Estimates, from a fitted model

Columns: ML-estimated maximum zone-centre phonon frequency [cm⁻¹]; ML-estimated melting point [K]
CuNa(CrO₄)₂ is 933 864
Ti₄HfC₄ is 724 3047
cubic manganese dihydride (MnH₂) (space group Fm3̄m) is 1410 1061
K₂O₂Zn is 569 1115
V₂CdH₄O₈ is 2273 811
K₂Mn₂O₇F₂ is 946 588
Sc₃GeC is 534 2307
AgTa(GeO₃)₃ is 995 1468